Machine-learning estimates, not calculations

| Compound | Symmetry | Case | Theory | Remark | Result |
|---|---|---|---|---|---|
| zinc-blende GaAs | - | B_Ga substitution next to Ti on the Ga site | ML-HSE06 | - | binding energy of the neutral pair 0.04 eV |
| 4H-SiC | - | Se_C substitutional defect directly beside P on the Si sublattice | ML-predicted HSE06 | shallow levels aren't counted | transition level above valence band (+3/+2) 1.34 eV |
| La2O3 | P-3m1 | Pd in interstitial configuration, q = 0, hexagonal | estimated r2SCAN | - | kinetic barrier to long-range diffusion 0.7 eV |
| Sc2O3 | Ia-3 | interstitial F atoms with charge -1, bixbyite | surrogate HSE06 | - | migration barrier 1.63 eV |
| zinc-blende SiGe | - | Sb on Si's site next to interstitial Li, an ordered alloy | ML-predicted HSE06 | - | energy gain upon Sb_Si(+1) + Li_i(+1) + 2 e⁻ → Sb_Si–Li_i(0) 0.11 eV |
| zinc-blende AlAs | - | Lu on Al's site next to interstitial H | ML-estimated HSE06 | - | binding energy (positive if they attract) (between neutral defects) 0.28 eV |
| Cu2O | Pn-3m | Co interstitial in the +2 charge state, cuprite | ML-r2SCAN | - | migration energy 0.64 eV |
| polar orthorhombic HfO2 | - | I_O substitutional defect and W at a site normally held by Hf side by side | ML-HSE06 | - | binding energy with the Fermi level at the conduction band's bottom 1.07 eV |
| rock-salt MgO | - | interstitial Pt atom carrying total charge +2 | ML-estimated HSE06 | - | diffusion barrier 1.25 eV |
| silicon | - | first-neighbour pair formed by Be substituting for Si and substitutional Ag on the Si site | ML-estimated HSE06 | shallow levels aren't counted | position of the -1/-2 level above the VBM 0.96 eV |
| bixbyite In2O3 | Ia-3 | one B atom in place of a host In atom as a nearest neighbour of Ti at a site normally held by In | estimated HSE06 | shallow levels aren't counted | location of ε(+2/+1) above the valence band edge 0.48 eV |
| cubic Y2O3 | - | C on O's site next to Ca on Y's site | surrogate HSE06 | - | binding energy of the complex formed via C_O(+2) + Ca_Y(-1) → C_O–Ca_Y(+1) 1.12 eV |
| molybdenite (MoS2) | P63/mmc | Sr replacing a Mo atom paired with interstitial F | ML-HSE06 | shallow levels aren't counted | transition level above valence band (-2/-3) 1.21 eV |
| wurtzite AlN | - | single N vacancy and one P atom in place of a host N atom side by side | surrogate HSE06 | - | stabilization energy of the pair in P_N(0) + v_N(-2) → P_N–v_N(-2) 0.92 eV |
| ZrO2 | P21/c | interstitially diffusing Co in charge state +2, monoclinic | ML-estimated HSE06 | - | energy barrier for diffusion (excluding formation) 3.15 eV |
| InP | - | interstitial Mo [+3], zinc-blende | ML-estimated r2SCAN | - | long-range migration barrier 1.64 eV |
| zircon, ZrSiO4 | - | 1NN complex of Sc substituting for Zr with As occupying one Si site | estimated HSE06 | - | energy lowering upon pairing, As_Si(+1) + Sc_Zr(-1) → As_Si–Sc_Zr(0) 0.44 eV |
| diamond-cubic Ge | Fd-3m | N occupying one Ge site adjacent to the Se_Ge substitutional defect | surrogate HSE06 | - | binding energy, neutral complex from neutral partners 2.34 eV |
| InGaZnO4 | P2/m | complex of Be substituting for Zn and Zr in place of one Zn atom, an ordered alloy | ML-HSE06 | - | charge-neutral pair binding energy 0.22 eV |
| rhombohedral perovskite LaAlO3 | - | nearest-neighbor pair of Y in place of one Al atom and a Nb atom occupying a La site | ML-estimated HSE06 | - | pair binding energy (Nb_La(-1) + Y_Al(0) → Nb_La–Y_Al(-1)) 0.42 eV |
| SnO | P4/nmm | interstitial Ta atom carrying total charge +2, tetragonal | ML-predicted r2SCAN | - | long-range migration barrier 1.23 eV |
| wurtzite GaN | P63mc | C_N-Ti_Ga pair | ML-predicted HSE06 | - | binding energy (positive if they attract) (C_N(0) + Ti_Ga(+1) → C_N–Ti_Ga(+1)) 0.07 eV |
| α-quartz SiO2 | - | interstitial Be next to interstitial Cu | surrogate HSE06 | - | complex binding energy, Be_i(+2) + Cu_i(+1) → Be_i–Cu_i(+3) -1.59 eV |
| α-Al2O3 | R-3c | nearest-neighbor pair of tantalum at an aluminum site and strontium replacing an aluminum atom | estimated HSE06 | shallow levels aren't counted | ε(+1/0) above the valence band maximum 5.2 eV |
| CuAu-I ordered InGaAs2 | P-4m2 | complex of Fe on the In site and Si at a Ga site, an ordered alloy | surrogate HSE06 | - | complex binding energy, Fe_In(0) + Si_Ga(+1) → Fe_In–Si_Ga(+1) 0.02 eV |
| Hf0.5Zr0.5O2 in hafnia's polar orthorhombic form, with Hf and Zr in alternate (001) planes | - | Sb_Hf-Na_i complex | ML-predicted HSE06 | shallow levels aren't counted | position of the +2/0 level above the VBM 3.73 eV |
| β-Ga2O3 | - | I on O's site next to a vacancy of Ga | ML-estimated HSE06 | shallow levels aren't counted | transition level above valence band (+1/0) 1.76 eV |
| C54 TiSi2 | - | La substituting Ti and migrating via a Ti vacancy | ML-estimated r2SCAN | - | rate-limiting migration barrier 3.91 eV |
| β-Si3N4 | - | Na substituting for Si in the first coordination shell of the B_Si substitutional defect | ML-estimated HSE06 | - | binding energy in the neutral charge state 1.48 eV |
| Si2N2O | Cmc21 | single La atom replacing Si adjacent to As substituting for N | ML-HSE06 | - | stabilization energy of the pair in As_N(+2) + La_Si(+1) → As_N–La_Si(+3) 2.57 eV |